Approximate values from a learned model (not first-principles results):

ML-r2SCAN gives Eu12Y4Sc4ZnIn3 in P4/mmm, no. 123 an energy of cohesion of 3.0 eV per atom.